| Compound | Symmetry | System | Functional | Remark | Result |
|---|---|---|---|---|---|
| SrSnO3/SrHf0.5Ti0.5O3 on PbHfO3(001) | - | - | an ML model of a dielectric-dependent hybrid + spin-orbit coupling | this method failed a lab check | conduction band discontinuity ΔEc (positive if higher in SrHf0.5Ti0.5O3) 1.0 eV |
| Ni3Ga on top of a-Al2O3, interfacial oxygen 2 nm⁻² | - | - | ML-r2SCAN | a learned potential made the glass | work of separation W_sep without relaxation 1.7 J/m2 |
| amorphous Ge19Te60Se13Sb8 | - | - | ML-r2SCAN with HSE06's shift | a learned potential made the glass; this method failed a lab check | predicted Tauc gap 0.7 eV |
| Ag16Cs4HfSc3 | No. 148 | - | ML-r2SCAN | - | free-carrier plasma frequency 2.2 eV |
| Hf3P14Rh14Th2Zr7 | No. 139 | - | ML-r2SCAN | - | enthalpy of formation -1.2 eV per atom |
| NbB2(11-20) (P6/mmm)/SrF2(111) (Fm-3m) interface | - | - | ML-r2SCAN+rVV10 | this method failed a lab check | work of interfacial separation 0.8 J/m2 |
| Ba2F6Mn | No. 164 | (01-11) facet | ML-r2SCAN+U | - | ionization potential 5.4 eV |
| Ba2Li2O6Te | No. 166 | (11-23) facet, from the bulk band edges | ML-r2SCAN | - | ionization potential 4.7 eV |
| β-AlInxGa1−xO3 (x = 0.5)/β-AlInxGa1−xO3 (x = 0.25) on β-Ga2O3(010) | - | - | an ML model of a dielectric-dependent hybrid + spin-orbit coupling | this method failed a lab check | conduction band discontinuity ΔEc (positive if higher in β-AlIn0.25Ga0.75O3) 0.6 eV |
| Hf3O13Pb4Te | No. 160 | - | ML-r2SCAN, quasi-harmonic to first order | - | r²SCAN orientation-averaged coefficient of linear thermal expansion at 300 K 7 10⁻⁶/K |
| Al0.0625Ga0.9375As0.0625Sb0.9375/Al0.375Ga0.625As0.625Sb0.375 on GaSb(110) | - | - | ML-HSE06 + spin-orbit coupling | this method failed a lab check | conduction band discontinuity ΔEc (positive if higher in Al0.375Ga0.625As0.625Sb0.375) -0.3 eV |
| amorphous Ge42Si13Se37S8 | - | - | ML-r2SCAN+D3 | a learned potential made the glass | predicted band gap excluding tail states 1.5 eV |
| As3Mn2NbO12 | No. 6 | - | ML-r2SCAN+U | - | hole eff. mass 3 m_e |
| ML MoS2 on a Zn(10-10) electrode | - | - | ML-r2SCAN+rVV10 | - | ideal work of separation (unrelaxed) 0.4 J/m2 |
| S8Sm3Sr2 | No. 2 | - | ML-r2SCAN+U | without LO-TO splitting | highest-frequency Γ mode without LO–TO splitting 437 cm-1 |
| In0.9375Ga0.0625As0.375P0.625/ZnxCd1−xSe (x = 0.5) on InP(001) | - | - | ML-HSE06 + spin-orbit coupling | this method failed a lab check | conduction band discontinuity ΔEc (positive if higher in Zn0.5Cd0.5Se) 0.1 eV |
| Ba2HfO7RbTa | No. 123 | (1 1 1) facet, from the bulk band edges | ML-r2SCAN | - | ionization potential 4.2 eV |
| Ca2O10SbSrV2 | No. 14 | (1 1 -3) facet | ML-r2SCAN | - | adsorption energy E_ads of H at the r2SCAN level -0.9 eV |
| HfPtZn5 | No. 123 | neutral vacancy on the Pt sublattice (V_Pt), in the platinum-rich limit | ML-r2SCAN | - | formation energy 2.8 eV |
| amorphous Se71Y15La8Sc6 oxide | - | - | an ML model of a learned potential | - | density (d) 4.0 g/cc |
| CuDyGa | No. 189 | (11-21) facet | ML-RPBE | - | O adsorption energy (RPBE) -2.1 eV |
| a-SiO2-Al2O3-SrO (molar ratio 76.5:17.6:5.9) | - | - | ML-r2SCAN with HSE06's shift | a learned potential made the glass; this method failed a lab check | predicted Tauc gap 6.7 eV |
| Ca0.5Pb0.5HfO3/Ba0.5Sr0.5Zr0.75Sn0.25O3 on Ba0.5Ca0.5Zr0.5Hf0.5O3(001) | - | - | an ML model of a dielectric-dependent hybrid + spin-orbit coupling | this method failed a lab check | conduction band discontinuity ΔEc (positive if higher in Ba0.5Sr0.5Zr0.75Sn0.25O3) 0.1 eV |
| BaSnxTi1−xO3 (x = 0.25)/PbHfO3 on KTaO3(001) | - | - | an ML model of a dielectric-dependent hybrid + spin-orbit coupling | this method failed a lab check | valence band discontinuity ΔEv (positive if higher in BaSn0.25Ti0.75O3) -0.8 eV |